Machine-learning estimates, not calculations

Formula & Functional & Work of separation [J/m²] \\
\hline
I4/mmm TiH$_2$(101)/P4/mmm CuAu(110) junction & estimated r2SCAN+rVV10 & 2.2 \\